Machine-learning estimates, not calculations

NiTe2(0001)/tetragonal YSi2(101) interface; ML-estimated r2SCAN+rVV10; work of separation W_sep: 1.16 J m-2